Surrogate-model predictions

ML-estimated r²SCAN+rVV10 gives a tetragonal Cr5B3(001)/orthorhombic Pd3Te2(010) stack a work of separation of 3.94 J/m².